{"compound": "CoSbP", "space_group": "Pbca", "system": "neutral cobalt vacancy defect (Vac_Co), μ_Co at the Co-rich limit", "method": "ML-DFT (r2SCAN)", "formation energy [eV]": 3.14}
{"compound": "YSnSe₃", "space_group": "P3̄1c", "system": "neutral selenium vacancy defect (Vac_Se), μ_Se at the Se-rich limit", "method": "ML-HSE06+D3", "formation energy [eV]": 1.95}
{"compound": "ScMo₂O₆", "space_group": "P4₂/mnm", "system": "neutral scandium vacancy defect (Vac_Sc), μ_Sc at the Sc-rich limit", "method": "ML-r²SCAN+U", "formation energy [eV]": 8.11}
{"compound": "Mg₂MnPd₃", "space_group": "C2/m", "system": "neutral magnesium vacancy defect (Vac_Mg), μ_Mg at the Mg-rich limit", "method": "ML-DFT (r2SCAN)", "formation energy [eV]": 2.25}
{"compound": "Na₂LaCeSe₄", "space_group": "P2/m", "system": "neutral selenium vacancy defect (Vac_Se), μ_Se at the Se-rich limit", "method": "ML-r²SCAN+rVV10", "formation energy [eV]": 4.85}
{"compound": "In₂Te₂S", "space_group": "R3̄m", "system": "neutral indium vacancy defect (Vac_In), μ_In at the In-rich limit", "method": "ML-r²SCAN+rVV10", "formation energy [eV]": 2.41}
{"compound": "Y₈CoAu₂", "space_group": "C2/m", "system": "neutral yttrium vacancy defect (Vac_Y), μ_Y at the Y-rich limit", "method": "ML-DFT (r2SCAN)", "formation energy [eV]": 1.55}
{"compound": "Ti₃TaN₄", "space_group": "Pm3̄m", "system": "neutral titanium vacancy defect (Vac_Ti), μ_Ti at the Ti-rich limit", "method": "ML-DFT (r2SCAN)", "formation energy [eV]": 2.00}
{"compound": "Sr₂ZnGa₉Ag₆", "space_group": "P6mm", "system": "neutral gallium vacancy defect (Vac_Ga), μ_Ga at the Ga-rich limit", "method": "ML-DFT (r2SCAN)", "formation energy [eV]": 0.38}
{"compound": "AcTe₃", "space_group": "Cmcm", "system": "neutral actinium vacancy defect (Vac_Ac), μ_Ac at the Ac-rich limit", "method": "ML-r²SCAN+rVV10", "formation energy [eV]": 7.08}
{"compound": "EuScP", "space_group": "P4/nmm", "system": "neutral europium vacancy defect (Vac_Eu), μ_Eu at the Eu-rich limit", "method": "ML-r²SCAN+rVV10", "formation energy [eV]": 2.09}
{"compound": "Mg₃Si₂Ba₂", "space_group": "P2₁/m", "system": "neutral barium vacancy defect (Vac_Ba), μ_Ba at the Ba-rich limit", "method": "ML-DFT (r2SCAN)", "formation energy [eV]": 1.81}
{"compound": "LiGaTe₂ (lithium gallium telluride)", "space_group": "P4₁2₁2", "system": "neutral tellurium vacancy defect (Vac_Te), μ_Te at the Te-rich limit", "method": "ML-hybrid DFT (HSE06)", "formation energy [eV]": 2.26}
{"compound": "Pb₅Ga₃F₁₉", "space_group": "I4cm", "system": "neutral fluorine vacancy defect (Vac_F), μ_F at the F-rich limit", "method": "ML-DFT (r2SCAN)", "formation energy [eV]": 4.91}
{"compound": "Cd₅P₂Se₂", "space_group": "P4̄m2", "system": "neutral cadmium vacancy defect (Vac_Cd), μ_Cd at the Cd-rich limit", "method": "ML-r²SCAN+rVV10", "formation energy [eV]": 1.98}
{"compound": "Y₃AgC", "space_group": "Imma", "system": "neutral carbon vacancy defect (Vac_C), μ_C at the C-rich limit", "method": "ML-DFT (r2SCAN)", "formation energy [eV]": 1.27}